Estimates for ideal, clean interfaces

- TiAl(101)/MoO3(100) (molybdite structure) interface: ML-predicted r2SCAN+rVV10 (remark: this method failed a lab check: a work of adhesion's change between two substrates) work of separation 3.36 J/m²
- Mo3B2(100) deposited on TiN(100): ML-predicted r2SCAN+rVV10 work of separation 3.58 J/m²
- LaCuO3(01-12) deposited on Ir3Ge7(100): ML-predicted r2SCAN+rVV10 work of separation 3.18 J/m²
- LuMg(111) deposited on CeO2(111): ML-predicted r2SCAN+rVV10 (remark: this method failed a lab check: work of separation) work of separation 2.47 J/m²
- cubic CdS(100) deposited on Rb2O(111): ML-predicted r2SCAN+rVV10 work of separation 0.88 J/m²
- Pt(100) deposited on PdGa(100): ML-predicted r2SCAN+rVV10 work of separation 3.67 J/m²
- LaMg3(100) deposited on BaTe3(001): ML-predicted r2SCAN+rVV10 (remark: this method failed a lab check: work of separation) work of separation 1.99 J/m²
- Co2B(211) deposited on Ta2C(0001): ML-predicted r2SCAN+rVV10 work of separation 5.57 J/m²
- Ga(100) deposited on GeS(100): ML-predicted r2SCAN+rVV10 (remark: this method failed a lab check: work of separation) work of separation 0.58 J/m²
- AlF3(0001) deposited on AlPO4(0001): ML-predicted r2SCAN+rVV10 work of separation 2.97 J/m²
- P21/m TaSe3(001) on Pm-3m AuZn(100): ML-predicted r2SCAN+rVV10 work of separation 1.24 J/m²
- AlInAs2(100) [zincblende (110)] deposited on KMgF3(100): ML-predicted r2SCAN+rVV10 work of separation 0.46 J/m²
- Ir3Si(101) deposited on Ca2Sn(100): ML-predicted r2SCAN+rVV10 (remark: this method failed a lab check: work of separation) work of separation 2.46 J/m²
- Rh(001) on WO3(010) (monoclinic tungsten trioxide structure): ML-predicted r2SCAN+rVV10 (remark: this method failed a lab check: a work of adhesion's change between two substrates) work of separation 0.94 J/m²
- CaAg(010) deposited on TiSi2(010) (Cmcm): ML-predicted r2SCAN+rVV10 work of separation 1.81 J/m²
- Pbam Ru5Si3(100) on Pnma PdSi(101): ML-predicted r2SCAN+rVV10 work of separation 3.73 J/m²
- SrHg(110) deposited on K2O(111): ML-predicted r2SCAN+rVV10 (remark: this method failed a lab check: work of separation) work of separation 0.56 J/m²
- CaMg2As2(0001) deposited on MgCl2(0001): ML-predicted r2SCAN+rVV10 work of separation 0.24 J/m²
- LiTl(111) deposited on trigonal SiO2(10-10): ML-predicted r2SCAN+rVV10 (remark: this method failed a lab check: work of separation) work of separation 2.46 J/m²
- Pnnm Zr2Se(110) on P42/nmc HfO2(100): ML-predicted r2SCAN+rVV10 (remark: this method failed a lab check: work of separation) work of separation 2.42 J/m²